BaAg4Te3 [Cmcm], F on Te's site
functional: ML-HSE06
remark: further charges may be stable
ε(0/+) − Ev: 0.63 eV

InB3P4 [#36], P monovacancy
functional: ML-HSE06
remark: further charges may be stable
ε(0/+) − Ev: 0.56 eV

SrCa10Nd7F43 [#2], F monovacancy
functional: ML-r2SCAN with HSE06 band edges
remark: further charges may be stable; 4f levels left out
ε(0/+) − Ev: 7.34 eV

BCdVO5 [#14], B antisite on the Cd site
functional: ML-DD-RSH-CAM
remark: further charges may be stable
ε(0/+) − Ev: 3.32 eV

ZnSiP2 [#122], Fe dopant on a Zn site
functional: ML-HSE06
remark: further charges may be stable
ε(0/+) − Ev: 0.18 eV

Cu2BeSiTe4 [#121], Cr dopant on a Cu site
functional: ML-r2SCAN+rVV10 with HSE06 band edges
remark: further charges may be stable
ε(0/+) − Ev: 0.22 eV

Li4CaMg2Si2N6 [C2/m], Ge on Si's site
functional: ML-r2SCAN with HSE06 band edges
remark: further charges may be stable
ε(0/+) − Ev: 0.38 eV

CuMg2InS4 [#121], F dopant on a S site
functional: ML-r2SCAN with HSE06 band edges
remark: further charges may be stable
ε(0/+) − Ev: 1.54 eV

Ba4AgAuO6 [Cmcm], F on O's site
functional: ML-HSE06
remark: further charges may be stable
ε(0/+) − Ev: 1.74 eV

TiSnS3 [#62], S monovacancy
functional: ML-r2SCAN+rVV10 with HSE06 band edges
remark: further charges may be stable
ε(0/+) − Ev: 0.74 eV

Ge5Si11 [#1], Si monovacancy
functional: ML-HSE06
remark: further charges may be stable
ε(0/+) − Ev: 0.13 eV

Ni3ZnO4 [#47], O monovacancy
functional: ML-r2SCAN with HSE06 band edges
remark: further charges may be stable
ε(0/+) − Ev: 1.79 eV

NaNbO3 [P63mc], Th on Nb's site
functional: ML-r2SCAN with HSE06 band edges
remark: further charges may be stable
ε(0/+) − Ev: 1.00 eV

BaSr2O3 [#164], Ni dopant on a Sr site
functional: ML-r2SCAN with HSE06 band edges
remark: further charges may be stable
ε(0/+) − Ev: 0.89 eV

La2Pd2O5 [P42/m], Cl on O's site
functional: ML-HSE06
remark: further charges may be stable
ε(0/+) − Ev: 2.13 eV

Ti2Ni2GaSb [#122], H interstitial
functional: ML-HSE06
remark: further charges may be stable
ε(0/+) − Ev: 0.67 eV

SiO2 [#154], Ge dopant on a Si site
functional: ML-HSE06
remark: further charges may be stable
ε(0/+) − Ev: 0.74 eV

Hf3TiO8 [#2], Nb dopant on a Ti site
functional: ML-HSE06
remark: further charges may be stable
ε(0/+) − Ev: 3.65 eV

MgHg2Se3 [#44], Al dopant on a Mg site
functional: ML-HSE06
remark: further charges may be stable
ε(0/+) − Ev: 0.97 eV

N2H9InP2O8 [#43], P antisite on the H site
functional: ML-HSE06
remark: further charges may be stable
ε(0/+) − Ev: 2.56 eV

KCu2NbSe4 [Ama2], Mg on Cu's site
functional: ML-HSE06
remark: further charges may be stable
ε(0/+) − Ev: 1.50 eV

Ag2CdGeTe2Se2 [#5], Sr dopant on an Ag site
functional: ML-r2SCAN+rVV10 with HSE06 band edges
remark: further charges may be stable
ε(0/+) − Ev: 0.77 eV

Ca(OCN)2 [#15], N monovacancy
functional: ML-r2SCAN with HSE06 band edges
remark: further charges may be stable
ε(0/+) − Ev: 3.09 eV

ScAlN2 [Pmc21], O on N's site
functional: ML-HSE06
remark: further charges may be stable
ε(0/+) − Ev: 3.59 eV

CaBi2O4 [#15], Sn dopant on a Bi site
functional: ML-HSE06
remark: further charges may be stable
ε(0/+) − Ev: 1.78 eV

Rb3MnS3 [#14], Mn antisite on the Rb site
functional: ML-HSE06
remark: further charges may be stable
ε(0/+) − Ev: 1.19 eV

Cd3GeO5 [P4/nmm], interstitial Cd
functional: ML-r2SCAN with HSE06 band edges
remark: further charges may be stable
ε(0/+) − Ev: 2.12 eV

CaLu2O4 [#62], Zr dopant on a Lu site
functional: ML-DD-RSH-CAM
remark: further charges may be stable
ε(0/+) − Ev: 6.00 eV

CuZnGaSe3 [#8], Sb dopant on a Cu site
functional: ML-r2SCAN with HSE06 band edges
remark: further charges may be stable
ε(0/+) − Ev: 0.88 eV

BaAs2 [#7], S dopant on an As site
functional: ML-HSE06
remark: further charges may be stable
ε(0/+) − Ev: 0.57 eV

YHfO3 [C2/c], interstitial O
functional: ML-r2SCAN with HSE06 band edges
remark: further charges may be stable
ε(0/+) − Ev: 0.12 eV

AcPO4 [#82], O self-interstitial
functional: ML-r2SCAN with HSE06 band edges
remark: further charges may be stable
ε(0/+) − Ev: 1.16 eV